Rough figures, taken from calculations and perturbed at random

| formula | symmetry | system | method | remark | result |
|---|---|---|---|---|---|
| monoclinic HfO2 | - | nearest-neighbour pair of La occupying one Hf site and the H_i defect | approximate HSE06 | the host may rearrange around La_Hf–H_i(+2); the host may rearrange around La_Hf(+1) | pair binding energy (La_Hf(+1) + H_i(+1) → La_Hf–H_i(+2)) 0.15 eV |
| bixbyite In2O3 | - | Mg_In-Zr_In complex | approximate HSE06 | - | pair binding energy (Mg_In(0) + Zr_In(+1) → Mg_In–Zr_In(+1)) -0.32 eV |
| zinc-blende InP | F-43m | Sn at a site normally held by In and substitutional Si on the In site side by side | approximate HSE06 | - | binding energy (positive if they attract) (Si_In(+1) + Sn_In(+1) → Si_In–Sn_In(+2)) -0.48 eV |
| rock-salt MgO | - | one Al atom in place of a host Mg atom and the H interstitial on neighbouring sites | approximate HSE06 | - | binding energy for Al_Mg(+1) + H_i(-1) → Al_Mg–H_i(0) 0.81 eV |
| anatase TiO2 | I41/amd | N_O-Y_Ti complex | approximate HSE06 | - | charge-neutral pair binding energy 1.46 eV |
| alpha-quartz SiO2 | P3221 | hafnium substituting for silicon paired with interstitial sodium | approximate HSE06 | - | neutral-state association energy 0.86 eV |
| bulk hexagonal BN | - | nearest-neighbor pair of an extra, interstitial H atom and O at a N site | approximate HSE06 | - | defect-pair binding energy for O_N(+1) + H_i(0) → O_N–H_i(+1) 0.57 eV |
| zinc-blende GaAs | F-43m | B in place of one Ga atom next to a Te_As substitution | approximate HSE06 | - | binding energy for B_Ga(0) + Te_As(+1) → B_Ga–Te_As(+1) 0.01 eV |
| diamond cubic Si | Fd-3m | interstitial F and a single Te atom replacing Si side by side | approximate HSE06 | - | equilibrium binding energy at the conduction band's bottom 0.73 eV |
| wurtzite GaN | - | complex of substitutional carbon on the nitrogen sublattice and a Mg_Ga substitution | approximate HSE06 | - | binding energy evaluated at mid-gap -0.41 eV |
| 4H-SiC | - | O on C's site next to P on Si's site | approximate HSE06 | - | binding energy evaluated at the valence band's top -1.69 eV |
| wurtzite BeO | - | single H interstitial as a nearest neighbour of a vacant O site | approximate HSE06 | - | charge-neutral pair binding energy 2.43 eV |